Estimates from a network trained on simulations for real and hypothetical materials (not first-principles results).

## P4/mmm MnPd(001) on Pnna BiNbO4(010)
ML-r2SCAN+rVV10 with HSE06 band edges results
remark: this method failed a lab check
electron barrier: 1.17 eV

## TiNi4Au (space group F-43m)
ML-r2SCAN results
estimated band gap: 0.00 eV

## Mg6HgO8 (space group Fm-3m)
ML-r2SCAN results
mean electron mass: 0.76 electron masses

## CsTaWO5F2 (space group P1), (03-4) face, from the bulk band edges
ML-r2SCAN+rVV10 results
ionization potential: 7.91 eV

## Ba4NiAu (space group C2/c)
ML-PBEsol results
resistivity at 300 K: 88 μΩ cm

## Pd2Si on α-Ga2O3(0001)
ML-r2SCAN with HSE06 band edges results
remark: this method failed a lab check
electron barrier: 1.17 eV

## RuAl(110) on WSi2(110) (molybdenum disilicide structure)
ML-r2SCAN+rVV10 results
remark: this method failed a lab check
work of separation: 4.47 J/m²

## Ca2N/ML antimonene
ML-r2SCAN+rVV10 with HSE06 band edges results
remark: this method failed a lab check
electron barrier: 0.63 eV

## a-In2O3–SnO2–Ga2O3 (39.8 mol% In2O3, 49.6 mol% SnO2, 10.5 mol% Ga2O3)
ML-r2SCAN+rVV10 results
remark: a learned potential made the glass
Young's modulus: 116 GPa

## Rh2TiIn (space group Fm-3m)
ML-r2SCAN results
plasma frequency: 3.57 eV

## Rb2YCu2SbS5 (space group C2/m), at 300 K
ML-r2SCAN+rVV10 results
isotopically pure lattice thermal conductivity: 1.26 W/(m K)

## Co(0001) coating on rock salt-structured MgO(110)
ML-r2SCAN+rVV10 with HSE06 band edges results
electron barrier: 3.01 eV

## K3MgCr2AsO11 (space group R-3)
ML-r2SCAN results
shear modulus: 27.6 GPa

## amorphous SiO2–crystalline ScTiN2 interface
ML-r2SCAN results
remark: a learned potential made the glass
unrelaxed work of separation: 0.94 J/m²

## amorphous Co62Hf38 oxide
ML-r2SCAN with HSE06's shift results
remark: a learned potential made the glass; this method failed a lab check
estimated Tauc gap: 4.03 eV

## V2Au9Cu (space group P4/mmm)
ML-r2SCAN results
estimated band gap: 0.00 eV

## Bi2GeTe4 (space group R-3m), neutral vacant Te site, Te-rich
ML-r2SCAN results
defect formation energy: 1.72 eV

## amorphous HfSiO4–crystalline AlW interface
ML-r2SCAN results
remark: a learned potential made the glass
unrelaxed work of separation: 1.64 J/m²

## Cu2HgGeS4 (space group Pmn21), interstitial Li atom
an ML model of the study of a defect (r2SCAN, against HSE06's band edges) results
remark: further charges may be stable
defect's formation energy in mid-gap, under the growth that favours it: 0.89 eV

## CdSe(0001) contacted by PdGa5
ML-r2SCAN results
interface energy: 0.18 J/m²

## Pnma Zr3N4(100) on I4/mmm Pr2O2Te(102)
ML-r2SCAN+rVV10 results
remark: this method failed a lab check
work of separation: 1.36 J/m²

## Bi2Ge2S7 (space group P1)
ML-r2SCAN+rVV10 results
estimated band gap: 1.87 eV

## amorphous SiO2/HfO2 with an oxide layer of 75% Po and 25% Pr
ML-r2SCAN results
remark: a learned potential made the glass; this method failed a lab check; the HfO2 is largely crystalline
threshold shift: -0.804 V

## BaHf0.25Ti0.75O3/PbTiO3 on GdScO3(001)
an ML model of a dielectric-dependent hybrid with spin–orbit coupling results
remark: this method failed a lab check
electron barrier from the first layer into the second: 0.03 eV